These calculated values have been blurred a little, so none is exact

Q: What does approximate HSE06 give for the In_{Cd}-H_{i} complex in sphalerite-type CdTe?
A: The transition level above valence band (+2/0) is 0.53 eV.

Task: estimate the approximate HSE06 result for the C_{O}-Y_{Hf} complex in Hf1 O4 Zr1 (Pc) (alloy in an ordered configuration) (remark: the host may rearrange around C_O–Y_Hf(+3)).
Answer: transition level above valence band (+3/+1) 2.91 eV

Task: estimate the approximate HSE06 result for the N_{O}-N_{O} complex in α-Al2O3 (R-3c).
Answer: transition level above valence band (+2/+1) 2.26 eV

Q: What does approximate HSE06 give for the C_{O}-Sr_{Hf} complex in o-HfO2 (Pca21)?
A: The transition level above valence band (+1/0) is 3.53 eV.

Q: What does approximate HSE06 give for B on Ga's site next to Cd on Ga's site in wurtzite GaN (P63mc)?
A: The transition level above valence band (+1/0) is 0.35 eV.

Task: estimate the approximate HSE06 result for C on O's site next to Ga on Zr's site in monoclinic ZrO2 (P21/c) (remark: the host may rearrange around C_O–Ga_Zr(+5); C_O–Ga_Zr(+5) may not be converged).
Answer: transition level above valence band (+5/+3) 2.37 eV

Q: What does approximate HSE06 give for the Ca_{Al}-Ca_{Al} complex in wurtzite AlN?
A: The transition level above valence band (+2/+1) is 0.04 eV.

Q: What does approximate HSE06 give for the Si_{In}-O_{i} complex in bixbyite In2O3?
A: The transition level above valence band (+2/+1) is 0.4 eV.

Task: estimate the approximate HSE06 result for the Sb_{Sn}-V_{O} complex in rutile SnO2.
Answer: transition level above valence band (+3/+1) 2.05 eV

Q: What does approximate HSE06 give for N on O's site next to a vacancy of O in Si2N2O (Cmc21)?
A: The transition level above valence band (+2/+1) is 1.3 eV.

Q: What does approximate HSE06 give for the As_{Ga}-V_{Ga} complex in zinc-blende GaAs (F-43m) (remark: As_Ga–v_Ga can rearrange into a lower defect)?
A: The transition level above valence band (0/-1) is 0.45 eV.

Task: estimate the approximate HSE06 result for interstitial O next to interstitial O in cubic Y2O3 (Ia-3).
Answer: transition level above valence band (+2/+1) 0.6 eV

Task: estimate the approximate HSE06 result for Si on Ge's site next to a vacancy of Ge in α-quartz GeO2 (P3121) (remark: the host may rearrange around Si_Ge–v_Ge(-2); Si_Ge–v_Ge(-4) may not be converged; Si_Ge–v_Ge can rearrange into a lower defect).
Answer: transition level above valence band (-2/-4) 4.97 eV

Task: estimate the approximate HSE06 result for the O_{C}-V_{C} complex in 4H-SiC (P63mc).
Answer: transition level above valence band (0/-1) 2.7 eV

Task: estimate the approximate HSE06 result for the B_{Be}-V_{Be} complex in bromellite (BeO).
Answer: transition level above valence band (-1/-3) 8.25 eV

Task: estimate the approximate HSE06 result for the V_{B}-H_{i} complex in zinc-blende BAs.
Answer: transition level above valence band (0/-1) 0.74 eV